Machine-learning estimates, not calculations

crystal; system; method; remark; +1/0 charge-state transition energy above the VBM [eV]
silicon; V_Si-Cr_i complex; ML-estimated HSE06; shallow levels aren't counted; 0.27